Approximate values from a learned model for known or invented materials (not simulated directly).

Q: What does ML-DFT (r2SCAN) give for a neutral S vacancy in BaGa2GeS6 (space group P1)?
A: The change in net magnetic moment per vacancy is -0.003 μ_B.

Task: estimate the ML-DFT (r2SCAN) result for V_O[0] in Sc8CO3N4 (space group R-3m, rhombohedral).
Answer: change in net magnetic moment per vacancy 0.002 μ_B

Task: estimate the ML-DFT (r2SCAN) result for V_Co[0] in GaMnCo2 (space group Fm-3m, cubic).
Answer: change in net magnetic moment per vacancy 1.913 μ_B

Q: What does ML-DFT (r2SCAN) give for a neutral S vacancy in CaS (space group F-43m)?
A: The change in net magnetic moment per vacancy is 0.003 μ_B.

Q: What does ML-DFT (r2SCAN) give for V_O[0] in Pt6La4O19 (space group I23, cubic)?
A: The change in net magnetic moment per vacancy is -0.025 μ_B.

Q: What does ML-DFT (r2SCAN) give for V_Sc[0] in In11ZnSc4 (space group P4mm, tetragonal)?
A: The change in net magnetic moment per vacancy is 0.000 μ_B.

Q: What does ML-DFT (r2SCAN) give for V_Mg[0] in InAg3Mg6 (space group P21/m, monoclinic)?
A: The change in net magnetic moment per vacancy is 0.003 μ_B.

Task: estimate the ML-DFT (r2SCAN) result for V_O[0] in ZrCaGeO5 (space group P-1, triclinic).
Answer: change in net magnetic moment per vacancy -0.001 μ_B

Task: estimate the ML-r2SCAN+rVV10 result for a neutral Ag vacancy in Cs2Ag2GeTe4 (space group C222).
Answer: change in net magnetic moment per vacancy 0.005 μ_B

Task: estimate the ML-hybrid DFT (HSE06) result for V_O[0] in Ti3Mg2O8 (space group C2/m, monoclinic).
Answer: change in net magnetic moment per vacancy 0.208 μ_B

Task: estimate the ML-DFT (r2SCAN) result for V_O[0] in NiSiO3 (space group C2/c, monoclinic).
Answer: change in net magnetic moment per vacancy 0.001 μ_B

Task: estimate the ML-DFT (r2SCAN) result for V_O[0] in CaTi4O2 (space group Cmcm, orthorhombic).
Answer: change in net magnetic moment per vacancy 0.008 μ_B

Q: What does ML-DFT (r2SCAN) give for V_Mo[0] in Ru3MoSc2 (space group Cmmm, orthorhombic)?
A: The change in net magnetic moment per vacancy is -0.002 μ_B.

Q: What does ML-HSE06+D3 give for V_Se[0] in CdAg2GeTe3Se (space group Cm, monoclinic)?
A: The change in net magnetic moment per vacancy is -0.002 μ_B.

Task: estimate the ML-r2SCANh result for V_Br[0] in NaK3Ge2Br8 (space group P-3m1, trigonal).
Answer: change in net magnetic moment per vacancy 1.007 μ_B

Task: estimate the ML-DFT (r2SCAN) result for V_Y[0] in Zn6Y2P (space group P-62m, hexagonal).
Answer: change in net magnetic moment per vacancy -0.002 μ_B

Q: What does ML-hybrid DFT (HSE06) give for V_O[0] in CrAg2TeO6 (space group R3, rhombohedral)?
A: The change in net magnetic moment per vacancy is -0.003 μ_B.

Task: estimate the ML-r2SCAN+U result for V_O[0] in AlGdO3 (space group Pnma, orthorhombic).
Answer: change in net magnetic moment per vacancy 0.003 μ_B

Q: What does ML-DFT (r2SCAN) give for V_O[0] in LaSc3O6 (space group Cmc21, orthorhombic)?
A: The change in net magnetic moment per vacancy is 0.006 μ_B.

Task: estimate the ML-DFT (r2SCAN) result for V_N[0] in Hf4La3N3 (space group P3, trigonal).
Answer: change in net magnetic moment per vacancy 0.002 μ_B

Task: estimate the ML-r2SCAN+rVV10 result for V_O[0] in Rb2Ge2O3 (space group I213, cubic).
Answer: change in net magnetic moment per vacancy -0.001 μ_B

Q: What does ML-DFT (r2SCAN) give for V_Mn[0] in CdPd2Mn (space group I4/mmm, tetragonal)?
A: The change in net magnetic moment per vacancy is 4.261 μ_B.

Q: What does ML-DFT (r2SCAN) give for V_Au[0] in Sn3AuCa2 (space group Fmmm, orthorhombic)?
A: The change in net magnetic moment per vacancy is 0.001 μ_B.

Q: What does ML-r2SCAN+rVV10 give for V_S[0] in PdSiS3 (space group R-3, rhombohedral)?
A: The change in net magnetic moment per vacancy is -0.004 μ_B.

Q: What does ML-r2SCAN+rVV10 give for a neutral Al vacancy in Nd2AlN (space group Cmcm) (remark: 4f moments left out)?
A: The change in net magnetic moment per vacancy is -0.002 μ_B.

Q: What does ML-DFT (r2SCAN) give for V_Y[0] in Sn13Y5 (space group Immm, orthorhombic)?
A: The change in net magnetic moment per vacancy is 0.001 μ_B.

Q: What does ML-r2SCAN+rVV10 give for V_Se[0] in Sc3BSe6 (space group P63/m, hexagonal)?
A: The change in net magnetic moment per vacancy is 0.001 μ_B.

Q: What does ML-DFT (r2SCAN) give for V_O[0] in MgBi2O6 (space group Pbcn, orthorhombic)?
A: The change in net magnetic moment per vacancy is 0.000 μ_B.

Task: estimate the ML-DFT (r2SCAN) result for V_Ag[0] in Ag3KS2 (space group P-3m1, trigonal).
Answer: change in net magnetic moment per vacancy 0.170 μ_B

Task: estimate the ML-r2SCAN+rVV10 result for V_Se[0] in YSrLi4SbTe2Se (space group P3m1, trigonal).
Answer: change in net magnetic moment per vacancy 0.001 μ_B

Task: estimate the ML-DFT (r2SCAN) result for V_Pt[0] in Pt2Mg4La (space group P42/mnm, tetragonal).
Answer: change in net magnetic moment per vacancy 0.000 μ_B

Q: What does ML-DFT (r2SCAN) give for a neutral N vacancy in Mg3MnN3 (space group P63/mmc)?
A: The change in net magnetic moment per vacancy is 0.996 μ_B.